Q: What does ML-HSE06+SOC give for In0.25Ga0.75As0.3125Sb0.6875/In0.9375Ga0.0625As on GaP(001)?
A: The predicted band gap Eg of In0.25Ga0.75As0.3125Sb0.6875 is 0.303 eV.

Task: estimate the ML-r2SCAN result for PdSnGa8Zn4Mg11 (Cm).
Answer: ε2 at 0.75 eV excluding the intraband (Drude) term 92

Task: estimate the ML-r2SCAN result for AlFeCoMg (F-43m).
Answer: perceptual lightness L* 79.0

Q: What does ML-r2SCAN+rVV10 give for BiPuSrK2Se7 (Cc)?
A: The electron effective mass for density of states calculations is 10.8 m_0.